Estimated by a model fitted to DFT

Cu(111)/IrO₂(100) stack / estimated r²SCAN+rVV10 (remark: this method has passed no lab check, and failed one on pairs that react) / work of separation: 2.59 J/m2
tetragonal ZrSiSe(001)/C49 ZrSi₂(001) / estimated r²SCAN+rVV10 / work of separation: 0.87 J/m2
tetragonal ZrH₂(101)/rhombohedral Zr₃O(101̄1) / estimated r²SCAN+rVV10 / work of separation: 2.41 J/m2
tetragonal Sn(101)/cubic TiRu(110) / estimated r²SCAN+rVV10 / work of separation: 2.83 J/m2
hexagonal Pt₂Si₃(0001)/trigonal Co₂AlSi₂(112̄0) / estimated r²SCAN+rVV10 / work of separation: 2.73 J/m2
orthorhombic P₂O₅(100)/rhombohedral BaTiO₃(112̄0) / estimated r²SCAN+rVV10 / work of separation: 0.8 J/m2
monoclinic Cu₂GeS₃(010)/fluorite CaF₂(110) / estimated r²SCAN+rVV10 / work of separation: 0.77 J/m2
hexagonal LaGa₂(101̄2)/cubic PbS(110) / estimated r²SCAN+rVV10 (remark: this method failed a lab check: work of separation) / work of separation: 1.47 J/m2
tetragonal Nb₃Si(100)/orthorhombic TiSi(210) / estimated r²SCAN+rVV10 / work of separation: 3.59 J/m2
cubic CaO(100)/cubic Mg₃NF₃(100) / estimated r²SCAN+rVV10 / work of separation: 0.66 J/m2
skutterudite IrAs₃(100)/tetragonal PbF₄(001) / estimated r²SCAN+rVV10 / work of separation: 1.94 J/m2
Cmcm HfGe2(001) on C2/m As2Te3(001) / estimated r²SCAN+rVV10 (remark: this method failed a lab check: work of separation) / work of separation: 1.08 J/m2